According to an ML model of a dielectric-dependent hybrid+SOC, the β-Al<sub>1.25</sub>In<sub>0.25</sub>Ga<sub>0.5</sub>O<sub>3</sub>/β-Ga<sub>1.75</sub>Al<sub>0.25</sub>O<sub>3</sub> interface, (001) orientation, at the in-plane lattice constant of β-In<sub>0.25</sub>Ga<sub>1.75</sub>O<sub>3</sub> (remark: this method failed a lab check) has a barrier height for holes going from the first layer to the second layer of -0.23 eV.
According to ML-r²SCAN+rVV10 with HSE06 band edges, Sr(111) on AlF3(01−12) (rhombohedral trifluoride structure) has a Schottky barrier Φ<sub>n</sub> of 1.99 eV.
At the ML-r2SCAN level, InTiRh<sub>2</sub> in No. 225 shows a ΔE<sub>f</sub> of -0.74 eV/atom.
At the ML-HSE06 level, ordered Rb₀.₅Cs₀.₅SrSb in P4mm shows a predicted VBM–CBM gap of 1.91 eV.
At the ML-r2SCAN level, the (10-1) ZnGe<sub>2</sub>Zr<sub>3</sub>Nb<sub>2</sub>O<sub>16</sub> surface in No. 1 shows a surface energy σ of 1.25 J m⁻².
At the ML model of a learned potential level, amorphous Al<sub>0.53</sub>Si<sub>0.47</sub>O<sub>1.44</sub>N<sub>0.2</sub> shows a mass density (ρ) of 2.65 g cm⁻³.
According to ML-r²SCAN+rVV10, amorphous SiO<sub>2</sub>–B<sub>2</sub>O<sub>3</sub>–P<sub>2</sub>O<sub>5</sub> (69.3 mol% SiO<sub>2</sub>, 21.6 mol% B<sub>2</sub>O<sub>3</sub>, 9.2 mol% P<sub>2</sub>O<sub>5</sub>) (remark: a learned potential made the glass) has an E-modulus of 47.7 GPa.
At the ML-PBEsol+U level, nickel selenate (NiSeO<sub>4</sub>) in No. 12 shows an ε<sub>inf</sub> of 3.84.
At the ML-r²SCAN+rVV10 level, single-layer MoSSe (S side down) in contact with Nb(100) shows an unrelaxed separation energy per unit area of 3.50 J m⁻².
According to ML-r2SCAN, Bi<sub>2</sub>SeO<sub>6</sub> in No. 162 has a Tr(κ<sub>L</sub>)/3 of the isotopically pure material at 300 K (BTE, r2SCAN functional) of 3.14 W/m-K.
At the ML-HSE06+SOC level, the ZnTe<sub>0.5</sub>S<sub>0.5</sub>/Al<sub>0.9375</sub>Ga<sub>0.0625</sub>As<sub>0.9375</sub>Sb<sub>0.0625</sub> interface, (110) orientation, at the in-plane lattice constant of Zn<sub>0.5625</sub>Cd<sub>0.4375</sub>Se (remark: this method failed a lab check) shows a barrier height for electrons going from the first layer to the second layer of 0.10 eV.
At the ML-r2SCAN level, Pt<sub>3</sub>Sc<sub>5</sub> in No. 193 shows a K<sub>0</sub> of 107 GPa.
According to ML-r2SCAN, the interface between Bi<sub>3</sub>Nb and HfO<sub>2</sub> (remark: a learned potential made the glass; this method failed a lab check) has an effective work function of 4.35 eV.
According to ML-r2SCAN, Sr2RuGaN in P4/mmm has a K<sub>0</sub> of 71 GPa.
According to ML-HSE06, Li substituting for Sr (Li<sub>Sr</sub>) in BiMgSr<sub>2</sub>Sb in No. 36 (remark: further charges may be stable) has an acceptor level (0/-1) above E<sub>v</sub> of 0.01 eV.
According to ML-r2SCAN, the (11-20) Y<sub>9</sub>SbN<sub>6</sub>OF<sub>6</sub> surface in No. 160 has a surface energy σ of 1.14 J m⁻².